Estimates for ideal, clean interfaces

crystal  functional  remark  result
tetragonal TaP(001)/cubic BAs(110)  ML-r2SCAN+rVV10  this method failed a lab check: work of separation  work of separation per unit area 3.87 J m-2
delafossite PtCoO2(0001)/cubic Fe(111)  ML-r2SCAN+rVV10  -  work of separation per unit area 5.32 J m-2
I4/mcm Mo2B(001) on Cmce Bi2TeO6(010)  ML-r2SCAN+rVV10  this method failed a lab check: work of separation  work of separation per unit area 3.81 J m-2
MgCu2-type YPt2(111)/tetragonal Sr2TiO4(001)  ML-r2SCAN+rVV10  this method failed a lab check: work of separation  work of separation per unit area 1.53 J m-2
P63/mmc Tm(10-10) on Pm-3m HoHg(100)  ML-r2SCAN+rVV10  -  work of separation per unit area 2.62 J m-2
full-Heusler Co2MnSn(110)/hexagonal Zr(0001)  ML-r2SCAN+rVV10  -  work of separation per unit area 3.93 J m-2
rhombohedral Al4C3(0001)/rhombohedral TlSbTe2(0001)  ML-r2SCAN+rVV10  -  work of separation per unit area 0.33 J m-2
orthorhombic Ru5Si3(100)/cubic Si(100)  ML-r2SCAN+rVV10  this method failed a lab check: work of separation  work of separation per unit area 4.18 J m-2
body-centered cubic Ta(110)/rhombohedral LaCuO2(01-12)  ML-r2SCAN+rVV10  this method failed a lab check: work of separation  work of separation per unit area 2.6 J m-2
CsCl-type YAg(111)/hexagonal YB2(10-11)  ML-r2SCAN+rVV10  -  work of separation per unit area 2.23 J m-2
Pnma Cr3C2(101) on I-42d CuInSe2(110)  ML-r2SCAN+rVV10  this method failed a lab check: work of separation  work of separation per unit area 2.28 J m-2
orthorhombic Fe3Al2Si4(010)/orthorhombic MoO3(100)  ML-r2SCAN+rVV10  this method failed a lab check: work of separation  work of separation per unit area 2.03 J m-2
orthorhombic Gd3NbO7(100)/cubic InAs(110)  ML-r2SCAN+rVV10  -  work of separation per unit area 1.04 J m-2
B1 NdS(100)/face-centered cubic Th(100)  ML-r2SCAN+rVV10  -  work of separation per unit area 1.3 J m-2
P63/m Nb3S4(11-20) on I222 Ag2BaSnS4(010)  ML-r2SCAN+rVV10  this method failed a lab check: work of separation  work of separation per unit area 0.68 J m-2
cubic ZrC(100)/Fe2P-type Pd2Si(10-10)  ML-r2SCAN+rVV10  -  work of separation per unit area 3.18 J m-2
face-centered cubic Pt(100)/orthorhombic Pd3B(001)  ML-r2SCAN+rVV10  -  work of separation per unit area 3.61 J m-2
C49 ZrSi2(010)/face-centered cubic Au(100)  ML-r2SCAN+rVV10  -  work of separation per unit area 2.95 J m-2
orthorhombic Ru2Si(010)/trigonal SrSb2O6(10-11)  ML-r2SCAN+rVV10  this method failed a lab check: work of separation  work of separation per unit area 1.76 J m-2
tetragonal Mn2Au(110)/TiSi2(001) [Fddd]  ML-r2SCAN+rVV10  -  work of separation per unit area 3.36 J m-2
hexagonal Ti(0001)/trigonal V6C5(0001)  ML-r2SCAN+rVV10  -  work of separation per unit area 6.47 J m-2
Fm-3m NiSi2(110) on R-3c LaAlO3(10-14)  ML-r2SCAN+rVV10  this method failed a lab check: work of separation  work of separation per unit area 1.47 J m-2
Fdd2 Y3Ge5(011) on Fm-3m Co2FeAl(100)  ML-r2SCAN+rVV10  -  work of separation per unit area 3.8 J m-2
K(110) coating on YVO4(110) (zircon type)  ML-r2SCAN+rVV10  this method failed a lab check: a work of adhesion's change between two substrates  interface separation energy 0.71 J m-2